LaBiS$_3$ [R3m, #160] | ML-r2SCAN + spin-orbit coupling | conduction spin splitting coefficient α: 1.2395 eV Å
In$_2$CaMnO$_6$ [R-3, #148] | ML-r2SCAN+U and HSE06 | total infrared intensity: 7865 km/mol